Approximate values: calculated results with some random noise added.

Question: For B in place of Ge or Si at the interface of Si on Si0.75Ge0.25(001) (1.66×10¹⁴ per cm²) (remark: the alloy is an ordered stand-in), what is the substitutional impurity energy on the silicon site in the second atomic plane of Si0.75Ge0.25, referenced to the principal interface site in approximate r2SCAN? Answer: about 0.03 eV.
The entry for an interfacial Al_Ge or Al_Si defect in the Ge/Si(110) heterostructure (1.59×10¹⁴/cm²) records the approximate HSE06 energy for Ge-site substitution in the second atomic layer of Ge with respect to the main interfacial site as about 0.0 eV.
Here the energy change on moving the solute from the main interface site to a substitutional site in the 6th Si atomic layer for an interfacial Tl_Ge or Tl_Si defect in the Si0.5Ge0.5/Si(111) heterostructure (1.95×10¹⁴/cm²) (remark: the alloy is an ordered stand-in) is given by approximate r2SCAN as 0.15 eV.
The approximate r2SCAN data give the energy to move the impurity from the main interface site to the Ga site in the fourth atomic layer of GaSb for the InAs/GaSb(001) heterojunction with an interfacial Cd_Ga defect (1.33×10¹⁴/cm²) as 0.04 eV.
